Machine-learning estimates, not calculations

When Fe on Hf's site next to interstitial Cu in monoclinic HfO2 is calculated with surrogate HSE06 (remark: shallow levels aren't counted), the CBM-referenced depth of ε(+1/0) is 3.11 eV.